Approximate values from a learned model for possibly hypothetical materials (not simulated directly).

We ran ML-r²SCAN on CaCsLuTe₃ (010) [Cmcm] and found that its ionization potential is 2.6 eV.
When F₁₁ScSnZn₃ [P1] is calculated with ML-r²SCAN, the hole mass is 4 m_e.
When Ca₃Mg₃Sn₂ (110) [Cmcm] is calculated with ML-r²SCAN, the work function is 2.9 eV.
When Cl₄KTl [I4₁/a] is calculated with ML-HSE, the predicted band gap is 3.7 eV.
When LiPbRuF6 [P-31c] is calculated with ML-r²SCAN, the mean electron mass is 35 electron masses.
When ZrAl5C6 [P21] is calculated with ML-r²SCAN, the resistivity at 300 K is 44 μΩ cm.
When GaNiY (110) [P2₁3] is calculated with ML-r²SCAN, the surface energy is 1.4 J/m².
We ran ML-r2SCAN+D3 on amorphous SiAsSe (atomic ratio Si:As:Se = 36:23:41) (remark: a learned potential made the glass) and found that its predicted gap without tail states is 1.9 eV.
We ran ML-r²SCAN on amorphous TaZrSi (atomic ratio Ta:Zr:Si = 50:43:7) (remark: a learned potential made the glass) and found that its density is 10.9 g/cm³.
When In3Sn10Bi6S5 [P-1] is calculated with ML-r2SCAN+rVV10, the energy of formation is -0.2 eV per atom.
We ran ML-r2SCAN+rVV10 on Ca₅P₆Si₂ [Pmm2] and found that its mean electron mass is 0.3 electron masses.
We ran ML-r2SCAN+rVV10 on the (010) surface of BiCrO2F2 [P2/c] and found that its ionization potential is 5.4 eV.
When AgGa₂ [Fm-3m] is calculated with ML-r2SCAN, from the Fermi surface, the mean plasma frequency is 8.7 eV.
When K4MgZn3F12 [P-1] is calculated with ML-r2SCAN+U and HSE06, the static permittivity is 8.
When BrCl₂Tl₃ [Immm] is calculated with ML-r2SCAN+rVV10, the predicted band gap is 2.4 eV.
We ran ML-DD-RSH-CAM on interstitial hydrogen in Ca₃MoO₆ [P-42₁m] (remark: further charges may be stable) and found that its transition level above valence band (0/-1) is 4.9 eV.
We ran ML-r2SCAN+rVV10 on amorphous Si77Ga14Zr9 oxide (remark: a learned potential made the glass) and found that its Young's modulus is 65 GPa.
When the interface of InAlSb (In content 18.75%) with InGaSb (In content 50%) grown on GaSb(110) is calculated with ML-HSE06 + spin-orbit coupling (remark: this method failed a lab check), the electron barrier from the first layer into the second is -0.4 eV.
We ran ML-r2SCAN+rVV10 with HSE06 band edges on trigonal CaZn₂P₂ (0001) with a cubic Fe (110) overlayer (remark: this method failed a lab check) and found that its electron barrier is 0.6 eV.
When the Cu (110)/TiS₃ monolayer junction is calculated with ML-r2SCAN+rVV10 with HSE06 band edges (remark: this method failed a lab check), the electron barrier is 0.2 eV.
When Co₂F₇Ga [P-1] is calculated with ML-r2SCAN+U, the energy of formation is -2.6 eV per atom.
When Na₂Ni(H₂P₂O₇)₂·2H₂O [P-1] is calculated with ML-r2SCAN+U (remark: without LO-TO splitting), the top optical phonon is 3533 cm⁻¹.
When the interface of AlAsSb (Sb content 43.75%) with MgSeTe (Te content 68.75%) grown on NdP(001) is calculated with ML-HSE06 + spin-orbit coupling (remark: this method failed a lab check), the hole barrier from the first layer into the second is 0.8 eV.
We ran an ML model of a dielectric-dependent hybrid + spin-orbit coupling on the interface of BiSc₀.₅Lu₀.₅O₃ with YLuO₃ grown on NdScO₃(001) (remark: this method failed a lab check) and found that its hole barrier from the first layer into the second is 0.4 eV.
We ran ML-r²SCAN on Mo₂NdRbSe₈ [P4/nnc] and found that its electronic permittivity is 6.9.
When Bi₃Ca₂O₁₄V₃ [P-1] is calculated with ML-r²SCAN, the mean electron mass is 4 electron masses.
When the (001) surface of Ac2O(O2)2 [C2/m] is calculated with ML-r²SCAN, the surface energy is 0.4 J/m².
When Zr4TiC2Se [P-6m2] is calculated with ML-r²SCAN, the plasma frequency is 2.6 eV.
We ran ML-r2SCAN and r2SCAN+rVV10 on Bi₄S₃Te₃ [Cm] and found that its electronic permittivity is 17.
When amorphous Ta–B–W–Al–O (12.3 at.% Ta, 10.1 at.% B, 6 at.% W, 3.1 at.% Al and 68.5 at.% O) is calculated with ML-r2SCAN with HSE06's shift (remark: a learned potential made the glass; this method failed a lab check), the predicted Tauc gap is 4.4 eV.
We ran ML-r2SCAN with hybrid band edges on amorphous Y0.7Si0.3O1.41N0.16 on monolayer MoS2 (remark: a learned potential made the glass; this method failed a lab check) and found that its electron barrier is 3.2 eV.
We ran ML-r²SCAN on BeS₄Ti₂Zr₂ [Cmcm] and found that its shear modulus is 77 GPa.